Surrogate-model predictions

crystal	theory	interface separation energy [J/m²]
NbFeSb (110) covered by Cu2HgSiTe4 (110)	ML-predicted r2SCAN+rVV10	1.88
Hf2S (0001) covered by Na (100)	ML-predicted r2SCAN+rVV10	1.52